Estimates, from a fitted model

# ML-estimated elastic modulus [GPa]; ML-estimated thermal conductivity [W m⁻¹ K⁻¹]; ML-estimated melting point [K]
Nb0.34Zr0.66O: 270, 14.2, 2300
monoclinic HoErLuGe4YO14 (C2/m, No. 12): 160, 3.16, 1900
orthorhombic NdNi2SbC (Cmcm, No. 63): 140, 14.8, 1500
K2Nb3Sb3O13: 75, 1.23, 1200
LiZr4CN4: 340, 23.9, 2700
Lu0.2Y0.8: 63, 11.6, 1600
GaTbO3: 240, 5.7, 2100
TlBi0.37Sb0.63Te2: 50, 0.80, 870
Ti3MnC2: 260, 16.2, 2200
Ti3Hf2Nb2C3: 210, 25.0, 2300
tetragonal Fe3.15Ge0.85N0.95 (I4/mcm, No. 140): 200, 7.0, 1300
Co2Si4Mo: 260, 27.2, 1700
cubic Cu2MnTe (Fm-3m, No. 225): 61, 15.5, 1100
InCo7Sb8: 170, 7.3, 1300
Er5Al12Cd5Fe4Si6: 150, 7.4, 1300
Ti2CSe: 260, 21.2, 2500